Estimates from a network trained on simulations for real and hypothetical materials.

When Li$_{2}$HfScBiS$_{6}$ (P$\bar{1}$) is calculated with ML-DFT-r2SCAN, the hole mass is 0.64 m_e. When LiCo(SeO4)2 (P-1) is calculated with ML-r2SCAN+U, the hole mass is 5.3 m_e. We ran ML-DFT-r2SCAN on FrKCaF4 (I4mm) and found that its hole mass is 5.6 m_e. We ran ML-r2SCAN+rVV10 on TlYSe$_{2}$ (R$\bar{3}$m) and found that its hole mass is 0.285 m_e. We ran ML-DFT-r2SCAN on Rb$_{2}$Sc$_{2}$Sb$_{2}$O$_{7}$ (P$\bar{3}$m1) and found that its hole mass is 3.6 m_e. When CsNb(SbO$_{4}$)$_{2}$ (Pm) is calculated with ML-DFT-r2SCAN, the hole mass is 4.0 m_e. When PdAs2S4 (P3) is calculated with ML-r2SCAN+rVV10, the hole mass is 1.28 m_e. We ran ML-DFT-r2SCAN on YBiOSe2 (P4/nmm) and found that its hole mass is 0.199 m_e.